Predictions of a model fitted to DFT for known or invented materials

| Crystal | Theory | Remark | Electron barrier [eV] |
|---|---|---|---|
| PdSe2 monolayer supported on Re(0001) | ML-r2SCAN+rVV10 with HSE06 band edges | this method failed a lab check | 1.14 |
| WS2 monolayer supported on CoSi2(111) | ML-r2SCAN+rVV10 with HSE06 band edges | this method failed a lab check | 1.32 |
| Sb2Te3 monolayer supported on TiC(100) | ML-r2SCAN+rVV10 with HSE06 band edges | this method failed a lab check | 0.01 |
| MoSe2 monolayer supported on Mg(0001) | ML-r2SCAN+rVV10 with HSE06 band edges | this method failed a lab check | 0.54 |
| monolayer MoTe2 on NbN(100) | ML-r2SCAN+rVV10 with HSE06 band edges | this method failed a lab check | 0.32 |
| monolayer HfSe2 on ZrTe2 | ML-r2SCAN+rVV10 with HSE06 band edges | this method failed a lab check | 0.31 |
| Bi2Se3 monolayer supported on Mg(10-10) | ML-r2SCAN+rVV10 with HSE06 band edges | this method failed a lab check | -0.87 |
| BiOI monolayer supported on Td-WTe2 | ML-r2SCAN+rVV10 with HSE06 band edges | this method failed a lab check | -0.10 |
| α-In2Se3 monolayer (octahedral In down) supported on Cu(100) | ML-r2SCAN+rVV10 with HSE06 band edges | this method failed a lab check | -0.44 |
| MoSSe monolayer (Se side down) supported on Pb(111) | ML-r2SCAN+rVV10 with HSE06 band edges | this method failed a lab check | 0.60 |
| WSSe monolayer (S side down) supported on Ti2CCl2 | ML-r2SCAN+rVV10 with HSE06 band edges | this method failed a lab check | 0.72 |
| InSe monolayer supported on Zn(0001) | ML-r2SCAN+rVV10 with HSE06 band edges | this method failed a lab check | 0.21 |